Predictions of a model fitted to DFT for possibly hypothetical materials.

## orthorhombic Ag2GeSeS2 (#44), neutral point defect V_Ag, Ag-rich limit
ML-r²SCAN+rVV10 results
E_f: 0.47 eV

## monoclinic Na2MnZr2Te6(110) surface (#12)
ML-r²SCAN+rVV10 results
specific surface energy: 0.44 J m⁻²

## hexagonal Na3Sr3Sb2P (#189)
ML-r²SCAN and r²SCAN+rVV10 results
ion-clamped dielectric constant: 7.60

## orthorhombic SrPtAg4 (#63)
ML-r²SCAN results
predicted bandgap energy: 0.00 eV

## β-AlIn0.25Ga0.75O3/β-In0.25Ga1.75O3 on β-Al0.5Ga1.5O3(−201)
an ML model of a dielectric-dependent hybrid + spin-orbit coupling results
remark: this method failed a lab check
valence band offset of β-AlIn0.25Ga0.75O3 with respect to β-In0.25Ga1.75O3: -0.20 eV

## Ba5Au3 (C2/m), (110) surface
ML-r²SCAN results
work function φ: 2.38 eV

## monoclinic Y3Ni4Ge2Si2 (#6)
ML-r²SCAN, quasi-harmonic to first order results
r²SCAN orientation-averaged coefficient of linear thermal expansion at 300 K: 11.2 ×10⁻⁶ K⁻¹

## LaInI4 (P2/c)
ML-r²SCAN+rVV10 results
mh*: 1.08 m₀

## Mn2Pd3 (Cmcm), (131) surface
ML-r²SCAN results
work function φ: 4.50 eV

## Mg2TiO4 (P4122), Mg migration by the interstitial mechanism, charge: 2, path: the easiest
ML-r²SCAN on a learned potential's paths results
migration energy: 0.25 eV

## hexagonal WMo2C3 (#194), Mo–W antisite pair, charge: 0
ML-r²SCAN results
site-exchange energy for two neighboring atoms: 0.00 eV

## orthorhombic ordered AsBr0.25Cl0.75O (#33)
ML-r²SCAN+rVV10 results
G-modulus: 7.7 GPa

## K2MgGeO4 (Pca21)
ML-DD-RSH-CAM with spin-orbit coupling results
predicted bandgap energy: 8.05 eV

## orthorhombic Sb4Te2As3S (#62)
ML-r²SCAN results
formation energy from the elements: -0.04 eV atom⁻¹

## tetragonal BeP2 (#88), P vacancy diffusion, ion charge: 3, path: the easiest
ML-HSE06 on a learned potential's paths results
migration energy: 1.35 eV

## rhombohedral Ga4Ti2O9 (#160)
ML-HSE06 results
predicted bandgap energy: 2.10 eV